formula  space group  case  functional  result
RhTcNb<sub>2</sub>Na<sub>4</sub>O<sub>12</sub>  No. 139  -  ML-DFT-r2SCAN  estimated band gap with spin-orbit coupling 0.00 eV
CaPbF<sub>6</sub> (calcium hexafluoroplumbate)  No. 148  -  ML-DFT-r2SCAN  cohesive energy 4.15 eV/atom
Sr3Mg3Mn6Si3C4  P-3m1  (0001) surface  ML-DFT-r2SCAN  tensile surface stress averaged over directions 0.90 N/m
Fm-3m KI(110) on P63mc ZnO(10-10)  -  -  ML-r2SCAN+rVV10  interface dipole -1.07 eV
ordered Na<sub>2</sub>Sr<sub>3</sub>ThSe<sub>0.75</sub>S<sub>5.25</sub>  No. 12  -  ML-r2SCAN+rVV10 shifted to the HSE06 gap  estimated onset above band gap 0.490 eV
GaZnFe<sub>6</sub>  No. 187  -  ML-DFT-r2SCAN  states at the Fermi level 0.520 per eV per atom
monoclinic V<sub>2</sub>Se<sub>9</sub>(110) on a cubic InP(100) substrate  -  -  ML-r2SCAN+rVV10 with HSE06 band edges  conduction offset (film less substrate) 0.20 eV
MgRh<sub>2</sub>La<sub>6</sub>  No. 162  -  ML-DFT-r2SCAN  density 6.19 g/cm³